Surrogate-model predictions for possibly hypothetical materials (not first-principles results):

| Formula | Theory | Conduction offset (film less substrate) [eV] |
|---|---|---|
| ZnP2 (001) (P4_32_12)/LiC (101) (Immm) stack | ML-r2SCAN+rVV10 with HSE06 band edges | 0.0 |